Within ML-r2SCAN+SOC, Li<sub>2</sub>BaGeSe<sub>2</sub>S<sub>2</sub> [C2, #5] is found to have an energy separation of the spin-split conduction bands of 0 meV.
B<sub>3</sub>BiO<sub>6</sub> [R-3, #148] was studied in ML-r²SCAN, where its in-plane electron effective mass m*<sub>ab</sub> equals 1.6 m_0.
Within ML-r2SCAN with HSE06 band edges, At substituting for S in BeS [F-43m, #216] (remark: further charges may be stable) is found to have a (+1/0) donor level below the conduction band of 0.2 eV.
Within ML-r2SCAN and PBEsol+U, V<sub>4</sub>YO<sub>9</sub> [P1, #1] is found to have a total integrated IR intensity of 17502 km/mol.
Within ML-r²SCAN, a neutral As vacancy in Mg2InAs3O11 [Cmcm] (As-rich) is found to have a change in net magnetic moment of 1.0 μ_B.
Within ML-r2SCAN+U, Ba2CuSiO6 [Fm-3m] is found to have an imaginary dielectric function ε<sub>2</sub> (interband only) at 1.25 eV of 5.8.
Within ML-r2SCAN+rVV10, MgSrBaSb<sub>2</sub> [Cmc2<sub>1</sub>, #36] is found to have a maximum phonon wavenumber of 260 cm^-1.
Within ML-r²SCAN, ZnCuRhHf [I-4m2, #119] is found to have a cohesive energy of the solid of 4.8 eV atom⁻¹.
Within ML-r2SCAN+rVV10, CaBr<sub>2</sub> [P-3m1, #164] is found to have a Young's modulus E of 22 GPa.
Mg<sub>4</sub>GeS<sub>6</sub> [Cc, #9] was studied in ML-r²SCAN, where its vib. free energy (100 K) equals 41 meV/atom.
Within ML-r²SCAN, Fe<sub>2</sub>Mo<sub>2</sub>SiAs [Pmc2<sub>1</sub>, #26] is found to have a Debye temperature θ<sub>D</sub> of 433 K.
Within ML-r2SCAN+rVV10, the Au(111)/Al-ended Ti<sub>2</sub>AlN(0001) interface is found to have an interfacial distance of 2.1 Å.
Sn<sub>6</sub>Au<sub>2</sub>Ni [P-3m1, #164] was studied in ML-r²SCAN, where its DOS at the Fermi level equals 0.37 per eV per atom.
Ag<sub>3</sub>Sn<sub>2</sub>Al [P4/mmm, #123] was studied in ML-r²SCAN, where its modulus of hydrostatic compression equals 74 GPa.
P4/mmm K2PdCl4(001) on P-3m1 La2O2S(0001), fit 3 was studied in ML-r2SCAN+rVV10 with HSE06 band edges, where its CBO (film − the substrate) equals -2.0 eV.
Within ML-r²SCAN, RuYBO [P4/nmm, #129] is found to have an A<sub>U</sub> of 1.2.